- Hf$_3$Sc$_2$V$_5$As$_5$N$_5$ (space group I$\bar{4}$m2, tetragonal): ML-r2SCAN spectral reflectance R(λ) at 650 nm 46.0 %
- MgCu$_7$Si (space group F222, orthorhombic): ML-r2SCAN spectral reflectance R(λ) at 650 nm 73.8 %